Values estimated by a neural network for possibly hypothetical materials (not calculations).

According to ML-r2SCAN with HSE06 band edges, fluorine incorporated on the sulfur sublattice in NdPS (Pnma) (defect formation energy minimized over growth conditions) (remark: further charges may be stable) has an energy of formation for net charge +1 with the electron chemical potential at the VBM of 0.1 eV.
At the ML-r2SCAN with HSE06 band edges level, a hydrogen interstitial defect in sinoite (disilicon dinitride oxide) (defect formation energy minimized over growth conditions) (remark: further charges may be stable) shows an energy of formation for net charge +1 with the electron chemical potential at the VBM of -1.2 eV.
According to ML-r2SCAN with HSE06 band edges, rhodium incorporated on the magnesium sublattice in MgGe<sub>2</sub>O<sub>5</sub> (P-1) (defect formation energy minimized over growth conditions) (remark: further charges may be stable) has an energy of formation for net charge +1 with the electron chemical potential at the VBM of -1.8 eV.
According to ML-r2SCAN with HSE06 band edges, antimony incorporated on the tungsten sublattice in lithium ditungstate (Li<sub>2</sub>W<sub>2</sub>O<sub>7</sub>) (P-1) (defect formation energy minimized over growth conditions) (remark: further charges may be stable) has an energy of formation for net charge +1 with the electron chemical potential at the VBM of 0.8 eV.
According to ML-r2SCAN+rVV10 with HSE06 band edges, fluorine incorporated on the selenium sublattice in silver aluminium diselenide (AgAlSe<sub>2</sub>) (I-42d) (defect formation energy minimized over growth conditions) (remark: further charges may be stable) has an energy of formation for net charge +1 with the electron chemical potential at the VBM of 0.7 eV.
At the ML-r2SCAN with HSE06 band edges level, nitrogen incorporated on the germanium sublattice in ordered Sr<sub>0.5</sub>Ba<sub>1.5</sub>Ge (Pmc2<sub>1</sub>) (defect formation energy minimized over growth conditions) (remark: further charges may be stable) shows an energy of formation for net charge +1 with the electron chemical potential at the VBM of 0.8 eV.
According to ML-r2SCAN with HSE06 band edges, a gallium antisite on the barium site in BaGa<sub>2</sub>Si<sub>2</sub>O<sub>8</sub> (C2/c) (defect formation energy minimized over growth conditions) (remark: further charges may be stable) has an energy of formation for net charge +1 with the electron chemical potential at the VBM of -0.4 eV.
At the ML-r2SCAN with HSE06 band edges level, chlorine incorporated on the oxygen sublattice in iron orthovanadate (FeVO<sub>4</sub>) (I-4) (defect formation energy minimized over growth conditions) (remark: further charges may be stable) shows an energy of formation for net charge +1 with the electron chemical potential at the VBM of -1.1 eV.
At the ML-r2SCAN with HSE06 band edges level, Ir on Mg's site in Mg3HgS4 (Pmn21) (in the growth that favours it most) (remark: further charges may be stable) shows an energy of formation for net charge +1 with the electron chemical potential at the VBM of 0.5 eV.
According to ML-r2SCAN with HSE06 band edges, a hydrogen interstitial defect in Al<sub>2</sub>C<sub>5</sub>Cl<sub>6</sub>O<sub>11</sub> (P2<sub>1</sub>/c) (defect formation energy minimized over growth conditions) (remark: further charges may be stable) has an energy of formation for net charge +1 with the electron chemical potential at the VBM of -0.9 eV.
According to ML-r2SCAN with HSE06 band edges, a hydrogen interstitial defect in BaP<sub>8</sub> (P-1) (defect formation energy minimized over growth conditions) (remark: further charges may be stable) has an energy of formation for net charge +1 with the electron chemical potential at the VBM of 0.5 eV.
At the ML-r2SCAN with HSE06 band edges level, a gallium antisite on the zinc site in ZnGaPS (R3m) (defect formation energy minimized over growth conditions) (remark: further charges may be stable) shows an energy of formation for net charge +1 with the electron chemical potential at the VBM of -1.1 eV.
According to ML-r2SCAN with HSE06 band edges, nitrogen incorporated on the selenium sublattice in Li<sub>3</sub>AlSe<sub>3</sub> (Pnma) (defect formation energy minimized over growth conditions) (remark: further charges may be stable) has an energy of formation for net charge +1 with the electron chemical potential at the VBM of 2.4 eV.
According to ML-r2SCAN with HSE06 band edges, a native oxygen interstitial in Al<sub>4</sub>SiO<sub>8</sub> (C2/m) (defect formation energy minimized over growth conditions) (remark: further charges may be stable) has an energy of formation for net charge +1 with the electron chemical potential at the VBM of 2.5 eV.
At the ML-r2SCAN with HSE06 band edges level, a vacancy on the boron sublattice in Al<sub>2</sub>Ga<sub>3</sub>B<sub>3</sub>P<sub>4</sub>N<sub>4</sub> (P1) (defect formation energy minimized over growth conditions) (remark: further charges may be stable) shows an energy of formation for net charge +1 with the electron chemical potential at the VBM of 3.1 eV.
According to ML-r2SCAN with HSE06 band edges, F on Se's site in CuGa3As2Se2 (P-4m2) (in the growth that favours it most) (remark: further charges may be stable) has an energy of formation for net charge +1 with the electron chemical potential at the VBM of 1.2 eV.
According to ML-r2SCAN+rVV10 with HSE06 band edges, a native bromine interstitial in ordered MgBr<sub>0.5</sub>Cl<sub>1.5</sub> (R-3m) (defect formation energy minimized over growth conditions) (remark: further charges may be stable) has an energy of formation for net charge +1 with the electron chemical potential at the VBM of 1.8 eV.
At the ML-r2SCAN with HSE06 band edges level, a vacancy on the molybdenum sublattice in W<sub>2</sub>MoS<sub>6</sub> (P-6m2) (defect formation energy minimized over growth conditions) (remark: further charges may be stable) shows an energy of formation for net charge +1 with the electron chemical potential at the VBM of 4.5 eV.
At the ML-r2SCAN+rVV10 with HSE06 band edges level, chlorine incorporated on the tellurium sublattice in Nb<sub>2</sub>SiTe<sub>4</sub> (P2<sub>1</sub>/c) (defect formation energy minimized over growth conditions) (remark: further charges may be stable) shows an energy of formation for net charge +1 with the electron chemical potential at the VBM of 1.2 eV.
At the ML-r2SCAN with HSE06 band edges level, a fluorine antisite on the selenium site in lanthanum fluoroselenide (LaSeF) (P6<sub>3</sub>/mmc) (defect formation energy minimized over growth conditions) (remark: further charges may be stable) shows an energy of formation for net charge +1 with the electron chemical potential at the VBM of -1.2 eV.
At the ML-r2SCAN with HSE06 band edges level, Cl on S's site in AgCuS (Pnma) (in the growth that favours it most) (remark: further charges may be stable) shows an energy of formation for net charge +1 with the electron chemical potential at the VBM of 0.7 eV.
At the ML-r2SCAN+rVV10 with HSE06 band edges level, fluorine incorporated on the sulfur sublattice in cadmium monosulfide (CdS) (F-43m) (defect formation energy minimized over growth conditions) (remark: further charges may be stable) shows an energy of formation for net charge +1 with the electron chemical potential at the VBM of -0.6 eV.
According to ML-r2SCAN with HSE06 band edges, palladium incorporated on the beryllium sublattice in ordered BeTe<sub>0.5</sub>Se<sub>0.5</sub> (I-42d) (defect formation energy minimized over growth conditions) (remark: further charges may be stable) has an energy of formation for net charge +1 with the electron chemical potential at the VBM of 1.4 eV.
According to ML-r2SCAN+rVV10 with HSE06 band edges, sulfur incorporated on the arsenic sublattice in cadmium diarsenide (CdAs<sub>2</sub>) (I4<sub>1</sub>22) (defect formation energy minimized over growth conditions) (remark: further charges may be stable) has an energy of formation for net charge +1 with the electron chemical potential at the VBM of 0.5 eV.
According to ML-r2SCAN+rVV10 with HSE06 band edges, a hydrogen interstitial defect in Ca<sub>2</sub>Bi<sub>2</sub>Se<sub>5</sub> (P-3m1) (defect formation energy minimized over growth conditions) (remark: further charges may be stable) has an energy of formation for net charge +1 with the electron chemical potential at the VBM of 0.6 eV.
At the ML-r2SCAN with HSE06 band edges level, barium incorporated on the strontium sublattice in Sr<sub>4</sub>Ta<sub>2</sub>O<sub>9</sub> (P6<sub>3</sub>/m) (defect formation energy minimized over growth conditions) (remark: further charges may be stable) shows an energy of formation for net charge +1 with the electron chemical potential at the VBM of -0.9 eV.
At the ML-r2SCAN+rVV10 with HSE06 band edges level, fluorine incorporated on the oxygen sublattice in Na<sub>2</sub>In<sub>2</sub>Se<sub>3</sub>O (C2) (defect formation energy minimized over growth conditions) (remark: further charges may be stable) shows an energy of formation for net charge +1 with the electron chemical potential at the VBM of -0.7 eV.
According to ML-r2SCAN with HSE06 band edges, a hydrogen interstitial defect in Cu<sub>2</sub>CdSnSe<sub>3</sub>S (Cm) (defect formation energy minimized over growth conditions) (remark: further charges may be stable) has an energy of formation for net charge +1 with the electron chemical potential at the VBM of 0.9 eV.
At the ML-r2SCAN+rVV10 with HSE06 band edges level, scandium incorporated on the magnesium sublattice in Ba<sub>2</sub>MgBi<sub>2</sub> (Cmc2<sub>1</sub>) (defect formation energy minimized over growth conditions) (remark: further charges may be stable) shows an energy of formation for net charge +1 with the electron chemical potential at the VBM of -0.1 eV.
According to ML-r2SCAN with HSE06 band edges, a vanadium antisite on the hafnium site in CaHfV<sub>2</sub>O<sub>8</sub> (I-4m2) (defect formation energy minimized over growth conditions) (remark: further charges may be stable) has an energy of formation for net charge +1 with the electron chemical potential at the VBM of 0.4 eV.
According to ML-r2SCAN with HSE06 band edges, phosphorus incorporated on the germanium sublattice in ordered Ge<sub>0.4375</sub>Si<sub>0.5625</sub> (Pm) (defect formation energy minimized over growth conditions) (remark: further charges may be stable) has an energy of formation for net charge +1 with the electron chemical potential at the VBM of 0.0 eV.
According to ML-r2SCAN with HSE06 band edges, chromium incorporated on the copper sublattice in chalcopyrite CuBS<sub>2</sub> (defect formation energy minimized over growth conditions) (remark: further charges may be stable) has an energy of formation for net charge +1 with the electron chemical potential at the VBM of 1.1 eV.